Estimated by a model fitted to DFT

Q: What does ML-predicted DFT-HSE06 give for the Y_Zr-S_O associate in m-zirconia?
A: The binding energy (positive if they attract) (S_O(+6) + Y_Zr(+1) → S_O–Y_Zr(+7)) is 1.12 eV.

Q: What does ML-predicted DFT-HSE06 give for Al on Ga's site next to Si on As's site in zinc-blende GaAs (F-43m)?
A: The binding energy (positive if they attract) (Al_Ga(0) + Si_As(-1) + h⁺ → Al_Ga–Si_As(0)) is -0.09 eV.

Q: What does surrogate DFT-r2SCAN give for V_Si-mediated Y_Si diffusion in 4H-silicon carbide (3+ charge state)?
A: The migration barrier is 4.98 eV.

Task: estimate the ML-estimated DFT-HSE06 result for a vacancy of Mg next to interstitial C in MgO (Fm-3m).
Answer: binding energy (positive if they attract) (v_Mg(-2) + C_i(+1) → v_Mg–C_i(-1)) 2.93 eV